Properties predicted by machine learning for possibly hypothetical materials (not first-principles results)

crystal & symmetry & case & theory & electron affinity [eV] \\
\hline
rhombohedral Bi1 Li1 Se2(11-20) surface & #166 & from the bulk band edges & ML-r2SCAN & 3.7 \\
Cu2Ti2O7 & C2/m & (11-1) surface, from the bulk band edges & ML-HSE06 & 6.2 \\
tetragonal Ge1 O3 Pb1(110) surface & #140 & from the bulk band edges & ML-HSE06 & 3.8 \\
triclinic Bi4 O11 V2(001) surface & #2 & from the bulk band edges & ML-HSE06 & 3.9 \\
orthorhombic Cl2 Ge1 Sr3(010) surface & #70 & from the bulk band edges & ML-HSE06 & 1.8 \\
Nb2RuPtIn2 & I-42d & (110) surface, from the bulk band edges & ML-r2SCAN & 3.9 \\
cubic As1 Na3 S4(310) surface & #217 & from the bulk band edges & ML-HSE06 & 3.0 \\
cubic Al5 Lu3 O12(110) surface & #230 & from the bulk band edges & ML-HSE06 & 1.6 \\